Estimated by a model fitted to DFT

NbB(010) [Cmcm]/Ti₅Si₄(100) [P4₁2₁2] junction by ML-estimated r2SCAN+rVV10 => interface separation energy 4.2 J/m^2
LaTe(100) [Fm3̄m]/MoP₂(010) [Cmc2₁] junction by ML-estimated r2SCAN+rVV10 => interface separation energy 1.84 J/m^2
K(100) [Im3̄m]/Pm(0001) [P6₃/mmc] junction by ML-estimated r2SCAN+rVV10 => interface separation energy 0.54 J/m^2
P-3m1 TiSe2(0001) on P42/mnm MgTa2O6(100) by ML-estimated r2SCAN+rVV10 (remark: this method failed a lab check: work of separation) => interface separation energy 0.26 J/m^2
WP₂(010) [Cmc2₁]/NbN(100) [Fm3̄m] junction by ML-estimated r2SCAN+rVV10 => interface separation energy 1.87 J/m^2
YB₄(100) [P4/mbm]/CaAgAs(0001) [P6̄2m] junction by ML-estimated r2SCAN+rVV10 (remark: this method failed a lab check: work of separation) => interface separation energy 1.85 J/m^2
MgTiO₃(101̄4) covered by Al(001) by ML-estimated r2SCAN+rVV10 (remark: this method failed a lab check: a work of adhesion's change between two substrates) => work of interfacial separation per unit area 1 J/m^2
P21/m TaSe3(10-1) on Pm-3m TmIn3(100) by ML-estimated r2SCAN+rVV10 => interface separation energy 1.17 J/m^2
YGa₂(112̄0) [P6/mmm]/NbB₂(0001) [P6/mmm] junction by ML-estimated r2SCAN+rVV10 => interface separation energy 3.76 J/m^2
MgTa₂O₆(100) [P4₂/mnm]/CsBr(110) [Pm3̄m] junction by ML-estimated r2SCAN+rVV10 => interface separation energy 0.33 J/m^2
TaB(111) [Cmcm]/Ta₂O₅(100) [C2/c] junction by ML-estimated r2SCAN+rVV10 (remark: this method failed a lab check: work of separation) => interface separation energy 2.11 J/m^2
Ge(110) [Fd3̄m]/FeP₂(010) [Pnnm] junction by ML-estimated r2SCAN+rVV10 => interface separation energy 1.72 J/m^2
P4/mbm Nb3B2(110) on Pm-3m Sr3BiN(110) by ML-estimated r2SCAN+rVV10 (remark: this method failed a lab check: work of separation) => interface separation energy 1.37 J/m^2
C2/m CoGe(001) on Fd-3m Si(111) by ML-estimated r2SCAN+rVV10 (remark: this method failed a lab check: work of separation) => interface separation energy 3.37 J/m^2
ScSi(010) [Cmcm]/Nb₂Se(100) [C2/m] junction by ML-estimated r2SCAN+rVV10 => interface separation energy 1.84 J/m^2
SnF₃(100) [Fm3̄m]/NaF(100) [Fm3̄m] junction by ML-estimated r2SCAN+rVV10 => interface separation energy 0.2 J/m^2
Ti₃AlN(100) [Pm3̄m]/V₂B₃(010) [Cmcm] junction by ML-estimated r2SCAN+rVV10 => interface separation energy 6.16 J/m^2
SrAgP(0001) [P6₃/mmc]/BN(111)B [F4̄3m] junction by ML-estimated r2SCAN+rVV10 => interface separation energy 1.73 J/m^2
Be(0001) [P6₃/mmc]/SrMoO₄(001) [I4₁/a] junction by ML-estimated r2SCAN+rVV10 (remark: this method failed a lab check: work of separation) => interface separation energy 0.5 J/m^2
Ni₃Se₂(011̄2) [R32]/CaMg₂Bi₂(0001) [P3̄m1] junction by ML-estimated r2SCAN+rVV10 (remark: this method failed a lab check: work of separation) => interface separation energy 0.54 J/m^2
TiSe(101̄0) [P6₃/mmc]/MgMoO₄(110) [C2/m] junction by ML-estimated r2SCAN+rVV10 (remark: this method failed a lab check: work of separation) => interface separation energy 0.22 J/m^2
NbN(101̄0) [P6̄m2]/Ag₂SeO₄(011) [Fddd] junction by ML-estimated r2SCAN+rVV10 (remark: this method failed a lab check: work of separation) => interface separation energy 0.86 J/m^2
P63/mmc Mg(10-10) on P213 PtAl(110) by ML-estimated r2SCAN+rVV10 => interface separation energy 2.59 J/m^2
TiB(001) [Pnma]/HgIn(011̄2) [R3̄m] junction by ML-estimated r2SCAN+rVV10 => interface separation energy 2.47 J/m^2